Estimated by a model fitted to DFT

## w-AlN, complex of a S atom occupying a N site and an extra, interstitial Co atom
ML-predicted HSE06 results
remark: shallow levels aren't counted
(+2/+1) level measured from the valence band maximum: 3.77 eV

## wurtzite GaN in P63mc, Mn on Ga's site next to interstitial O
surrogate HSE06 results
remark: shallow levels aren't counted
+1/0 thermodynamic level (from VBM): 0.79 eV

## monoclinic ZrO2 in P21/c, Be occupying one Zr site with one C atom in place of a host O atom as its nearest neighbour
surrogate HSE06 results
remark: shallow levels aren't counted
position of the +6/+4 level above the VBM: 0.51 eV

## β-Ga2O3, single Be atom replacing Ga next to W on the Ga sublattice
estimated HSE06 results
remark: shallow levels aren't counted
energy of the +2/+1 transition above the valence band top: 2.25 eV

## α-Al2O3 in R-3c, complex of Ca at a site normally held by Al and one Li atom in place of a host Al atom at nearest-neighbour separation
surrogate HSE06 results
remark: shallow levels aren't counted
ε(-2/-3) referenced to the valence band edge: 2.53 eV

## polar orthorhombic HfO2, Ni interstitial and the P_Hf substitutional defect side by side
ML-HSE06 results
remark: shallow levels aren't counted
transition level above valence band (+3/+2): 2.3 eV

## Si-I, interstitial Cr next to interstitial Mn
surrogate HSE06 results
remark: shallow levels aren't counted
E(+2/+1) − E_VBM: 0.37 eV